# Machine-learning estimates for real and hypothetical materials (not simulated directly)

ML-r²SCAN+rVV10 predicts that La6AsP2Se3 (C2/m, no. 12) has an interband ε2 (5 eV) of 7.54.